Machine-learning estimates, not calculations

β-W(100)/hexagonal LaCu₂(0001) by surrogate r2SCAN+rVV10 => work of separation 4 J/m²
hexagonal Zr(0001)/tetragonal RbAgO(110) by surrogate r2SCAN+rVV10 (remark: this method failed a lab check: work of separation) => work of separation 3 J/m²
cubic LaZn(110)/cubic YIr₂(111) by surrogate r2SCAN+rVV10 => work of separation 3 J/m²
C2/c Ta6S(10-1) on P4/mbm Mo3B2(201) by surrogate r2SCAN+rVV10 => work of separation 4 J/m²
L12 Ni₃Si(111)/cubic SrMg(100) by surrogate r2SCAN+rVV10 => work of separation 2.4 J/m²
rock-salt TbAs(100)/orthorhombic Sr₃As₄(110) by surrogate r2SCAN+rVV10 (remark: this method failed a lab check: work of separation) => work of separation 0.9 J/m²
Cu(111) on Ni2Si(101) (Co2Si structure) by surrogate r2SCAN+rVV10 (remark: this method has passed no lab check, and failed one on pairs that react) => work of separation 3.5 J/m²
rhombohedral Sr₂NBr(101̄1)/rhombohedral KLaO₂(101̄4) by surrogate r2SCAN+rVV10 => work of separation 0.4 J/m²
rock-salt InTe(110)/chalcopyrite CuInTe₂(110) by surrogate r2SCAN+rVV10 (remark: this method failed a lab check: work of separation) => work of separation 0.7 J/m²
monoclinic TaSb₂(201̄)/trigonal Ag₂F(101̄0) by surrogate r2SCAN+rVV10 => work of separation 1.1 J/m²
P63/mmc Ta2GaC(0001) on Immm LiC(011) by surrogate r2SCAN+rVV10 (remark: this method failed a lab check: work of separation) => work of separation 2.6 J/m²
Pm-3m HoTl(100) on Fm-3m MgS(100) by surrogate r2SCAN+rVV10 (remark: this method failed a lab check: work of separation) => work of separation 1.5 J/m²
cubic SrN₂O₆(100)/tetragonal Zn₃P₂(001) by surrogate r2SCAN+rVV10 => work of separation 0.5 J/m²
spinel Mg₂GeO₄(111)/cubic Ba₂MgWO₆(111) by surrogate r2SCAN+rVV10 => work of separation 3 J/m²
corundum-type In₂O₃(011̄2) with a NiAl(110) overlayer by surrogate r2SCAN+rVV10 (remark: this method failed a lab check: a work of adhesion's change between two substrates) => work of separation 2 J/m²
bcc Nb(111)/1T-PtTe₂(0001) by surrogate r2SCAN+rVV10 => work of separation 2.4 J/m²
bcc Ta(110)/CsCl-type YbIn(110) by surrogate r2SCAN+rVV10 => work of separation 2.9 J/m²
I4/mmm Ba2SnO4(001) on P4mm BaTiO3(110) by surrogate r2SCAN+rVV10 => work of separation 0.6 J/m²
P21/m Ir4Si5(001) on P63/mmc WSe2(0001) by surrogate r2SCAN+rVV10 (remark: this method failed a lab check: work of separation) => work of separation 0.5 J/m²
zinc-blende AlSb(110)/tetragonal Cu₂ZnSiTe₄(110) by surrogate r2SCAN+rVV10 => work of separation 0.7 J/m²
Co(0001) on Zr-ended SrZrO3(101) (orthorhombic perovskite structure) by surrogate r2SCAN+rVV10 (remark: this method failed a lab check: a work of adhesion's change between two substrates) => work of separation 1.6 J/m²
L10 MnPt(110)/hexagonal Mg(0001) by surrogate r2SCAN+rVV10 => work of separation 2.8 J/m²
Os(0001) on PtSi(011) (MnP structure) by surrogate r2SCAN+rVV10 (remark: this method has passed no lab check, and failed one on pairs that react) => work of separation 3.7 J/m²
P4/mmm CoPt(101) on I-42d CuInS2(101) by surrogate r2SCAN+rVV10 (remark: this method failed a lab check: work of separation) => work of separation 1.8 J/m²
hexagonal WC(101̄1)/rhombohedral NaHoS₂(101̄1) by surrogate r2SCAN+rVV10 (remark: this method failed a lab check: work of separation) => work of separation 1.6 J/m²
P4/mbm Nb3B2(100) on Pmmn Ag3Sn(021) by surrogate r2SCAN+rVV10 => work of separation 2.6 J/m²
hexagonal V₂AlC(0001)/monoclinic Ta₆S(001) by surrogate r2SCAN+rVV10 => work of separation 4.4 J/m²
hexagonal Pt₂B(0001)/tetragonal CuGaS₂(110) by surrogate r2SCAN+rVV10 (remark: this method failed a lab check: work of separation) => work of separation 1.6 J/m²
orthorhombic Ir₃Si₄(100)/trigonal SiTe₂(011̄1) by surrogate r2SCAN+rVV10 => work of separation 1.6 J/m²
C15 NdPt₂(111)/cubic MgAu(111) by surrogate r2SCAN+rVV10 => work of separation 2.5 J/m²
tetragonal PdHg(101)/rhombohedral Ga₂O₃(011̄2) by surrogate r2SCAN+rVV10 (remark: this method failed a lab check: work of separation) => work of separation 1 J/m²
antifluorite Rh₂P(110)/tetragonal SnO₂(110) by surrogate r2SCAN+rVV10 (remark: this method failed a lab check: work of separation) => work of separation 1.4 J/m²